Surrogate-model predictions

We ran ML-estimated HSE06 on C at a site normally held by Hf and Sn occupying one Hf site side by side in monoclinic HfO2 and found that its complex binding energy for total charge -2 is 0.67 eV.